Surrogate-model predictions

ML-r²SCAN+rVV10 gives a rock-salt NdS(100)/cubic Laves phase PrPt$_{2}$(100) junction an ideal work of separation of 1.93 J m-2. ML-r²SCAN+rVV10 gives a TiSi$_{2}$(001) [Cmcm]/tetragonal Ba$_{2}$PbO$_{4}$(110) junction (remark: this method failed a lab check: work of separation) an ideal work of separation of 2.29 J m-2. ML-r²SCAN+rVV10 gives a cubic RuAl(100)/tetragonal CdSnP$_{2}$(110) junction (remark: this method failed a lab check: work of separation) an ideal work of separation of 4.23 J m-2. ML-r²SCAN+rVV10 gives a chalcopyrite CuBS$_{2}$(110)/chalcopyrite MgGeAs$_{2}$(110) junction an ideal work of separation of 0.39 J m-2. ML-r²SCAN+rVV10 predicts that an orthorhombic FeP$_{2}$(101)/cubic GaP(110) junction has an ideal work of separation of 1.48 J m-2. ML-r²SCAN+rVV10 gives the La(111)/MgF$_{2}$(110) interface (remark: this method failed a lab check: a work of adhesion's change between two substrates) an ideal work of separation of 0.77 J m-2. ML-r²SCAN+rVV10 gives Fm-3m Pb(100) on Cmcm CaSO4(010) (remark: this method failed a lab check: work of separation) an ideal work of separation of 0.27 J m-2. ML-r²SCAN+rVV10 gives a rhombohedral PdCoO$_{2}$(01-12)/cubic TmAu(111) junction an ideal work of separation of 3.13 J m-2. ML-r²SCAN+rVV10 predicts that a rhombohedral LiPb(10-11)/tetragonal MnPd(001) junction has an ideal work of separation of 2.16 J m-2. ML-r²SCAN+rVV10 predicts that a fcc Pd(111)/C15 MgCu$_{2}$(100) junction has an ideal work of separation of 3.45 J m-2. ML-r²SCAN+rVV10 gives an AlB2-type ThNi$_{2}$(10-11)/orthorhombic Mo$_{2}$C(111) junction an ideal work of separation of 3.72 J m-2. ML-r²SCAN+rVV10 predicts that Pm-3m LaZn(111) on P-6m2 LiPd(0001) has an ideal work of separation of 2.83 J m-2.